Values estimated by a neural network for materials that may not exist (not first-principles results).

ML-HSE06+SOC gives the In₀.₁₂₅Ga₀.₈₇₅As₀.₁₂₅Sb₀.₈₇₅/AlSb₀.₈₇₅P₀.₁₂₅ heterojunction, pseudomorphic on InAs₀.₆₂₅Sb₀.₃₇₅(001) (remark: this method failed a lab check) a barrier height for holes going from the first layer to the second layer of 0.46 eV.